Approximate values from a learned model (not simulated directly)

compound	symmetry	case	method	remark	result
In$_{x}$Al$_{1-x}$As (x = 0.3125)/InAs$_{1-x}$P$_{x}$ (x = 0.625) interface, coherently strained to (001)-oriented GaAs	-	-	ML-HSE06 + SOC	this method failed a lab check	electron barrier from the first layer into the second -0.59 eV
beta-W	-	dilute Cu solute	ML-r2SCAN meta-GGA	-	heat of solution from its element 1.23 eV
LiSrNiF6	P-31c	-	ML-r²SCAN+U	-	predicted band gap 1.40 eV
tetragonal CdZnTe$_{2}$(100) [zincblende (110)]/monoclinic ScNbO$_{4}$(110) heterojunction	-	-	ML-r²SCAN+rVV10 with HSE06 band edges	-	valence offset (film less substrate) 3.22 eV
monoclinic Mg$_{2}$SbN$_{3}$	C2/c	T = 300 K	ML-r2SCAN meta-GGA	-	isotopically pure lattice thermal conductivity 15.8 W/(m K)
Zr$_{x}$Hf$_{1-x}$O$_{2}$ (x = 0.9)/4H-SiC	-	-	ML-r²SCAN with hybrid band edges	a learned potential made the glass; this method failed a lab check	electron barrier 0.34 eV
cubic MgS(100)/cubic Gd$_{2}$O$_{3}$(110) heterojunction	-	-	ML-r²SCAN+rVV10 with HSE06 band edges	4f levels left out	valence offset (film less substrate) 1.57 eV
a-Se$_{40}$S$_{32}$Si$_{16}$Te$_{12}$	-	-	an ML model of a learned potential	-	density 3.25 g/cm³
tetragonal CaSmTlPd$_{6}$	P4/mmm	-	ML-r²SCAN, quasi-harmonic to first order	-	mean linear thermal expansion at 300 K by r2SCAN 14.5 10⁻⁶/K
monoclinic HfSe$_{3}$(001)/trigonal CaMg$_{2}$As$_{2}$(0001) heterojunction	-	-	ML-r²SCAN+rVV10 with HSE06 band edges	-	valence offset (film less substrate) -0.58 eV
amorphous Hf0.6Sc0.4S1.8 on monolayer WSe2	-	-	ML-r²SCAN with hybrid band edges	a learned potential made the glass; this method failed a lab check	electron barrier 0.60 eV
GaS monolayer contacted by Pt(100)	-	-	ML-r²SCAN+rVV10	-	unrelaxed work of separation 1.28 J/m²
rhombohedral Sr$_{12}$IrPt$_{2}$O$_{18}$	R$\bar{3}$c	-	ML-HSE06 hybrid DFT	-	electronic permittivity 4.01
orthorhombic CaZnSnAs$_{2}$	Cmc2$_{1}$	sulfur dopant on an arsenic site (SAs)	ML-HSE06 hybrid DFT	further charges may be stable	transition level above valence band (0/-1) 0.91 eV
orthorhombic Y$_{4}$ZrSi$_{2}$O$_{9}$F$_{6}$	Cmcm	-	ML-HSE06 hybrid DFT	-	electronic permittivity 2.87
tetragonal La$_{5}$ZnAl$_{4}$	P4/mmm	-	ML-r2SCAN meta-GGA	-	predicted band gap 0.00 eV
Nb2CuRu3	R-3m	-	ML-r²SCAN+rVV10	-	energy of formation -0.10 eV per atom
rhombohedral LiSc$_{3}$I$_{8}$	R$\bar{3}$m	interstitial lithium (Li$_\text{i}$) diffusion, path: the easiest	ML-r²SCAN+rVV10 on a learned potential's paths	-	migration barrier 0.41 eV
Hf5Mn3N	P63/mcm	(10-10) surface	ML-r2SCAN meta-GGA	-	work function 3.96 eV
monoclinic CeTh$_{7}$O$_{16}$	C2/m	(001) surface plane, from the bulk band edges	ML-HSE06 hybrid DFT	-	ionization potential 6.68 eV
orthorhombic CaYAuSe$_{3}$	Cmcm	selenium self-interstitial (Se$_\text{i}$), in the growth limit that most favours this defect	ML-r²SCAN+rVV10 with HSE06 band edges	further charges may be stable	formation energy with Fermi level in mid gap 1.52 eV
tetragonal LuOBr	P4/nmm	-	ML-r²SCAN and r²SCAN+rVV10	-	electronic permittivity 4.06
orthorhombic NbWH	Cmcm	(111) surface plane	ML-RPBE	-	adsorption energy of H by RPBE -0.63 eV
a-Al$_{2}$O$_{3}$-TiO$_{2}$ (molar ratio 73.9:26.1)	-	-	ML-r²SCAN+rVV10	a learned potential made the glass	density 3.32 g/cm³